Task: estimate the ML model of a dielectric-dependent hybrid + spin-orbit coupling result for β-In0.5Ga1.5O3/β-In0.25Ga1.75O3 on β-Ga2O3(010) (remark: this method failed a lab check).
Answer: CBO (second layer − the first layer) 0.27 eV

Task: estimate the ML model of a dielectric-dependent hybrid + spin-orbit coupling result for the interface of β-Al$_{0.25}$In$_{0.25}$Ga$_{1.5}$O$_{3}$ with β-Al$_{1.25}$In$_{0.5}$Ga$_{0.25}$O$_{3}$, strained to β-Al$_{0.25}$Ga$_{1.75}$O$_{3}$ (010) (remark: this method failed a lab check).
Answer: CBO (second layer − the first layer) 0.39 eV

Q: What does an ML model of a dielectric-dependent hybrid + spin-orbit coupling give for β-Al1.5In0.5O3/β-Al1.25In0.25Ga0.5O3 on β-In0.25Ga1.75O3(−201) (remark: this method failed a lab check)?
A: The CBO (second layer − the first layer) is -0.29 eV.

Task: estimate the ML model of a dielectric-dependent hybrid + spin-orbit coupling result for the interface of NaNbO$_{3}$ with NaNb$_{0.5}$Ta$_{0.5}$O$_{3}$, strained to SrTiO$_{3}$ (001) (remark: this method failed a lab check).
Answer: CBO (second layer − the first layer) 0.32 eV